ML estimates for real and hypothetical materials (not first-principles results).

ML-r²SCAN+D3 gives glassy germanium-silicon-tellurium (21 at.% Ge, 8 at.% Si and 71 at.% Te) (remark: a learned potential made the glass) a predicted Eg excluding tail states of 1.0 eV.
ML-HSE06 gives Ti₇V₁₆SiO₅₆ (R3̄, No. 148) a predicted band-gap energy of 3.4 eV.
ML-r2SCAN predicts that HfSn3O8 (Fm-3m) has a static dielectric constant of 14.
ML-r²SCAN+rVV10 with HSE06 band edges predicts that an As-for-Se substitution (AsSe) in hafnium triselenide (P2₁/m, No. 11) (remark: further charges may be stable) has a (0/-1) level relative to the valence band maximum of 0.5 eV.
ML-r²SCAN+rVV10 gives MnSe (100) [Fm3̄m] deposited on LiTaO₃ (112̄0) [R3c] (remark: this method failed a lab check) a work of separation of 1.2 J/m2.
ML-r²SCAN+rVV10 with HSE06 band edges gives a film of TiC (100) [Fm3̄m] on HfZrO₄ (102) [P2₁] [ferroelectric hafnia (210)] (remark: this method failed a lab check) a barrier height ΦBn of 2.6 eV.
ML-r2SCAN gives Rb₂TlAlO₄ (P4mm, No. 99) (T = 300 K) a phonon thermal conductivity of the isotopically pure crystal of 2.4 W m⁻¹ K⁻¹.
ML-r2SCAN gives Ti₅Pd₆Sn (R3c, No. 161) a ΔEf of -0.5 eV/atom.
ML-r²SCAN+rVV10 gives glassy arsenic-antimony-tellurium-sulfur (27 at.% As, 10 at.% Sb, 30 at.% Te and 33 at.% S) (remark: a learned potential made the glass) an elastic modulus of 18 GPa.
ML-HSE06 predicts that a N interstitial (Nᵢ) in Ba₄NpN₅ (I4, No. 79) (remark: further charges may be stable) has a (+1/0) level relative to the valence band maximum of 0.7 eV.
ML-r2SCAN predicts that a dilute Si solute in La (P6/mmm) has a heat of solution ΔH_sol from the pure element of -1.1 eV.
ML-PBEsol gives EuZn (Pm3̄m, No. 221) an electron-phonon resistivity at 300 K of 22 uOhm cm.